Output of a DFT surrogate for materials that may not exist (not calculations):

ML-r2SCAN+rVV10 with HSE06 band edges run on BP(110)/BaAl2O4(0001) interface finished: ΔEv (BP relative to BaAl2O4) = 2.7 eV
ML-HSE06 run on Li2Mg2AsPS8 (space group P-1, no. 2) finished: electronic part of the relative permittivity (εel) = 4.4